These calculated values have been blurred a little, so none is exact

germanium, vacancy of Ge next to interstitial Li by approximate HSE06 (remark: the atom fills the vacancy) => neutral complex dissociation energy 0.61 eV
diamond cubic Si, substitutional B on the Si sublattice next to a Si vacancy by approximate HSE06 => charge-conserving binding energy for B_Si(-1) + v_Si(+2) → B_Si–v_Si(+1) 1.02 eV
4H-SiC (P63mc), single O atom replacing C paired with one S atom in place of a host C atom at nearest-neighbour distance by approximate HSE06 => neutral-state association energy 1.27 eV
orthorhombic Si2N2O, silicon vacancy by approximate HSE06 (remark: a lower state of v_Si(+1) may be missing; v_Si can rearrange into a lower defect) => E(+1/0) − E_VBM 1.38 eV
hexagonal La2O3, nearest-neighbor pair of a lanthanum vacancy and substitutional strontium on the lanthanum sublattice by approximate HSE06 => binding energy (Fermi level at mid-gap) -0.45 eV
zinc-blende GaAs, As occupying one Ga site and a single Sn atom replacing Ga on neighbouring sites by approximate HSE06 => binding energy (positive if they attract) (As_Ga(0) + Sn_Ga(+1) + e⁻ → As_Ga–Sn_Ga(0)) -0.03 eV
bulk 2H-WS2, N_S substitutional defect immediately neighbouring N at a site normally held by S by approximate HSE06 (remark: N_S–N_S(-1) has its parts in two layers; N_S–N_S(-2) has its parts in two layers) => transition level above valence band (-1/-2) 0.46 eV
Ir (Fm-3m), Ru migration by the vacancy mechanism, fcc, on Ir's site, paired with a vacancy of Ir by approximate r2SCAN => migration barrier (in all three dimensions) 2.53 eV